Estimates, from a fitted model

# ML-estimated volume per atom [Å³]; ML-estimated Debye temperature Θ_D [K]; ML-estimated bulk modulus K [GPa]; ML-estimated enthalpy of formation ΔH_f [eV/atom]; ML-estimated thermal conductivity [W/(m K)]
ZrMgP2O8 = 12.06 596 105 -3.1 4.23
TaEuSr2O6 = 14.38 386 134 -3.4 2.79
HgAgCe = 24.6 157 62 -0.39 10.7
Cd3Cl2Se2 = 25.9 172 35.8 -0.9 0.87
Ga10Hg2H8PdI2Cl2 = 19.90 182 25.3 -0.30 1.27
ScGe2Pt = 17.31 300 130 -0.8 12.3
MoLiKH4O6 (Pbca, #61) = 12.26 306 22.3 -1.6 1.29
rubidium magnesium hydride = 14.40 416 32.0 -0.35 4.85
DyGa5Rh = 17.84 341 97 -0.60 33.8
Ag3Nb2K3S8 = 26.1 188 20.0 -1.0 0.81
HoSn4Cu2 = 21.6 249 76 -0.34 19.8
Eu2Li2As2P2S11 = 22.4 244 30.4 -1.0 1.15
H5C6INCl0.85F0.15 (P212121, #19) = 13.75 198 9.4 -0.02 1.79
HgLi2Se4Sn = 25.7 192 34.9 -0.74 1.36
SrYb1.9Co0.1Te4 = 32.6 167 42.3 -1.6 0.79
K2CrH2F8 = 13.60 264 21.7 -2.6 1.20
CsSe2N7O6 = 15.74 209 18.9 -0.17 1.31
Cs3CrC6N6 = 22.1 184 20.2 -0.22 1.39
Li3Zn2O4 = 9.91 554 93 -1.9 6.5
GaCa4P3O = 20.9 397 66 -1.6 2.30
Ba3AlS3.92Se0.08Br (Pnma) = 28.4 229 39.3 -2.2 0.84
RuRbO4 = 18.64 179 17.9 -1.2 1.70
NbNiS2 = 15.65 359 104 -1.0 4.16
CuLaB3O7 = 10.21 567 130 -2.7 3.84
SrRu1.75Ta0.25O6 = 13.34 336 91 -1.8 3.83
Rh8P20O19 = 13.73 464 111 -1.5 9.5
SrLaFeCuO5 = 12.62 412 117 -2.5 4.07
CsCu2AlO4 = 15.76 305 57 -1.8 3.06
AgSmSe2 = 25.0 209 56 -1.4 0.85
PrLi2K3Se4 = 27.4 229 28.0 -1.6 1.01
Al6H6BO2Cl = 13.09 455 39.8 -0.8 3.22
Sm8CrTe13Cl0.95I0.05 = 29.2 198 55 -1.5 0.68